Output of a DFT surrogate for possibly hypothetical materials (not simulated directly).

We ran ML-r2SCAN on BaSr3Mg20Pt8 (Immm) and found that its plasma frequency is 3.7 eV.
We ran ML-r2SCAN on Ag4Po2Fe7 (R-3m) and found that its plasma frequency is 3.5 eV.
When Sc8InSn8Ir8Rh7 (R3m) is calculated with ML-r2SCAN, the plasma frequency is 2.8 eV.
We ran ML-r2SCAN on InTiSe2 (R-3m) and found that its plasma frequency is 3.7 eV.